These calculated values have been blurred a little, so none is exact.

With the approximate r2SCAN meta-GGA functional, the segregation energy E_seg from the Si₀.₇₅Ge₀.₂₅ interior for interstitial hydrogen at the interface of Si₀.₇₅Ge₀.₂₅ grown on (001)-oriented silicon (1.69×10¹⁴ per cm²) (remark: the alloy is an ordered stand-in) works out to -0.03 eV.
Within approximate r2SCAN (VASP, relaxed), the ΔE_seg (bulk reference) for the Si₀.₅Ge₀.₅/amorphous Ti₀.₅₀(Si,Ge)0.50 interface (sample 4) with P in place of Si at site 1 of layer 3 (neighboring atoms: 3 Ge and 1 Si) comes to -0.66 eV.
Property: electron barrier height shift; system: the Si/amorphous Ti₀.₅₀Si₀.₅₀ interface (sample 13) with B in place of Si at site 4 of layer 1 (neighboring atoms: 3 Ti and 3 Si); approximate HSE06 + SOC value: 0.10 eV.
The approximate r2SCAN+rVV10 with HSE06 band edges result for the VBM of AcBr₃ relative to AlP of P63/m AcBr3(11-20) on F-43m AlP(110) is -2.14 eV.
With approximate r2SCAN+rVV10 with HSE06 band edges, the CBM of ZnSe relative to AgScSe₂ for the cubic ZnSe(111)A/trigonal AgScSe₂(0001) interface is -1.00 eV.
In approximate PBE0, the (+3/+4) defect level above the top of the valence band associated with the Mg_Sc-N_O associate in cubic scandium oxide (Ia3̄) (remark: Mg_Sc–N_O(+4) can rearrange into a lower defect; the host may rearrange around Mg_Sc–N_O(+4)) is 0.9 eV.
Within the approximate r2SCAN+rVV10 with HSE06 band edges approximation, the VBM of GeTe relative to PdSe₂ for the cubic GeTe(100)/orthorhombic PdSe₂(001) interface takes the value 0.41 eV.
